Machine-learning estimates, not calculations

| Formula | Symmetry | System | Theory | Migration barrier [eV] |
|---|---|---|---|---|
| tetragonal SnO | #129 | Mo_i diffusion, charge state +1 | ML-r2SCAN meta-GGA | 0.95 |